Estimates, from a fitted model

Columns: ML-estimated compression modulus [GPa]; ML-estimated melting point [kelvin]; ML-estimated Young's modulus [GPa]; ML-estimated volume per atom [Å^3]
Ca0.9Ba0.1O: 107 2633 169 14.67
MnHfO₃: 170 2146 193 11.98
KBr₀.₀₈Cl₀.₉₂O₃ [#11]: 17.8 543 21.0 17.23
Pr₂TeI: 46.0 1625 51 32.4
BaS₀.₃Se₀.₇O₄: 53 1204 54 15.50
ReO₈Br₆N₂: 10.9 357 14.7 21.5
Ti₃RhFeB: 200 1730 241 13.09
HfAl₂O₅: 182 2266 261 10.72
Ca0.4La0.6MnO3: 154 1960 192 11.38
Ba₃Tl₂O₅Br₂: 49.5 1242 51 22.3
RuZrInC: 164 1830 185 15.37
Sm₀.₉₈Tb₀.₀₂: 37.4 1337 48.9 33.3
CsHoSe₂ [#166]: 39.5 1735 59 31.8
Fe₀.₉₂Yb₀.₀₈Se: 37.6 1264 53 19.35
Mg₀.₁₃Sc₂Mn₀.₈₇O₄: 171 2226 175 12.09
GeIn5 [R32]: 44.6 412 23.3 25.4
GeO₀.₅S₀.₅: 32.5 865 50 18.98
GdPt1.75Zn0.25: 151 1963 158 18.85
In₄Ge₂Ti₉N₁₃Br: 157 1839 224 12.66
Br₄LaNa: 23.2 867 24.3 31.3
ScI₃: 13.9 1009 23.5 38.3
Mn₂AlC: 137 1621 224 11.31
Fe2HgSe4: 33.7 1013 39.2 23.0
TeN: 24.1 636 40.6 19.72